Surrogate-model predictions

{"formula": "SiC", "sg": "F-43m", "case": "As migration by the interstitial mechanism, 3C, charge -1", "xc": "estimated r2SCAN", "migration barrier [eV]": 1.79}
{"formula": "Al2O3", "sg": "R-3c", "case": "Zn migration by the vacancy mechanism, corundum, on Al's site, paired with a vacancy of Al, charge -3", "xc": "ML-r2SCAN", "migration barrier [eV]": 2.41}
{"formula": "zircon-type O4SiZr", "case": "interstitial In (In_i) diffusion, +1 charge state", "xc": "estimated r2SCAN", "migration barrier [eV]": 0.18}
{"formula": "rutile GeO2", "case": "interstitial Pd (Pd_i) diffusion, +1 charge state", "xc": "ML-predicted r2SCAN", "migration barrier [eV]": 0.41}